Surrogate-model predictions

| Compound | Theory | Remark | Work of separation [J m⁻²] |
|---|---|---|---|
| ZrC(100) [Fm3̄m]/Ta₅Si₃(110) [I4/mcm] | estimated r2SCAN+rVV10 | - | 3.06 |
| Fd-3m YIr2(111) on Fm-3m Al(111) | estimated r2SCAN+rVV10 | - | 3.81 |
| P63/mmc Sr(0001) on Fd-3m YRh2(110) | estimated r2SCAN+rVV10 | - | 2.38 |
| SrHg(100) [Pm3̄m]/Ba₃P₄(110) [Fdd2] | estimated r2SCAN+rVV10 | this method failed a lab check: work of separation | 0.98 |
| YSi₂(001) [I4₁/amd]/CaGeN₂(001) [I4̄2d] | estimated r2SCAN+rVV10 | this method failed a lab check: work of separation | 2.06 |
| Ti₃Ge(101) [I4̄]/NaI(110) [Fm3̄m] | estimated r2SCAN+rVV10 | this method failed a lab check: work of separation | 0.75 |
| LaFeO₃(100) [Pnma]/AlInP₂(001) [P4̄m2] [zincblende (100)] | estimated r2SCAN+rVV10 | - | 0.92 |
| VH₂(111) [Fm3̄m]/TaO₂(100) [P4₂/mnm] | estimated r2SCAN+rVV10 | - | 1.64 |
| ScTe(101̄0) [P6₃/mmc]/Ni₃N(0001) [P6₃22] | estimated r2SCAN+rVV10 | - | 1.72 |
| BaZnO₂(0001) [P3₁21]/MnPS₃(001) [C2/m] | estimated r2SCAN+rVV10 | - | 0.45 |
| YGe₃(001) [Cmcm]/Ac₂O₃(0001) [P3̄m1] | estimated r2SCAN+rVV10 | this method failed a lab check: work of separation | 1.47 |
| HfTe₅(010) [Cmcm]/Y₃Ge₄(001) [Cmcm] | estimated r2SCAN+rVV10 | - | 0.94 |
| YPd₃(111) [Pm3̄m]/NiAl(110) [Pm3̄m] | estimated r2SCAN+rVV10 | - | 3.16 |
| BaMoO₃(111) [Pm3̄m]/Co(0001) [P6₃/mmc] | estimated r2SCAN+rVV10 | - | 3.15 |
| Cs(110) [Im3̄m]/LaNi₂(100) [Fd3̄m] | estimated r2SCAN+rVV10 | - | 0.66 |
| Rh(100) [Fm3̄m]/VRh₃(100) [Pm3̄m] | estimated r2SCAN+rVV10 | - | 6.83 |
| B₁₃C₂(011̄5) [R3̄m]/Pt₃Ge(211) [I4/mcm] | estimated r2SCAN+rVV10 | - | 3.53 |
| Cmce CoGe2(201) on R-3m KYS2(10-14) | estimated r2SCAN+rVV10 | this method failed a lab check: work of separation | 0.62 |
| Nb(110) [Im3̄m]/ScPO₄(110) [I4₁/amd] | estimated r2SCAN+rVV10 | this method failed a lab check: work of separation | 1.44 |
| YGe₃(010) [Cmcm]/CuAu(001) [P4/mmm] | estimated r2SCAN+rVV10 | - | 2.92 |
| Ta₂N(0001) [P3̄1m]/TmIn₃(110) [Pm3̄m] | estimated r2SCAN+rVV10 | - | 3.15 |
| Zr₅Ge₃(101̄0) [P6₃/mcm]/LaZn₅(101̄0) [P6/mmm] | estimated r2SCAN+rVV10 | - | 3.06 |
| Na₄OI₂(001) [I4/mmm]/CsCuO(100) [Cmcm] | estimated r2SCAN+rVV10 | - | 0.27 |
| In(101) [I4/mmm]/SrAl₄O₇(110) [C2/c] | estimated r2SCAN+rVV10 | this method failed a lab check: work of separation | 1.01 |
| Zr₅Si₃(0001) [P6₃/mcm]/RhTe(101̄1) [P6₃/mmc] | estimated r2SCAN+rVV10 | - | 3.81 |
| P63/mmc Zn(0001) on Pm-3m LaZn(100) | estimated r2SCAN+rVV10 | - | 1.99 |
| Fm-3m Co2MnSi(110) on Pnma Sb2S3(100) | estimated r2SCAN+rVV10 | this method failed a lab check: work of separation | 1.71 |
| P63/mmc Tl(10-10) on R-3m LiPb(10-11) | estimated r2SCAN+rVV10 | - | 0.92 |
| Im-3m Mo(100) on Cmcm ZrSi(111) | estimated r2SCAN+rVV10 | - | 4.05 |
| MoTe₂(0001) [P6₃/mmc]/CaPtO₃(011) [Cmcm] | estimated r2SCAN+rVV10 | - | 0.63 |
| Sn₂S₃(001) [Pnma]/Xe(110) [Fm3̄m] | estimated r2SCAN+rVV10 | - | 0.14 |
| Na₂Te(110) [Fm3̄m]/BN(110) [F4̄3m] | estimated r2SCAN+rVV10 | - | 0.52 |